Estimates from a network trained on simulations for possibly hypothetical materials (not calculations).

TiNbPd2 in P4/mmm
functional: ML-r²SCAN
elastic constant C66: 36.9 GPa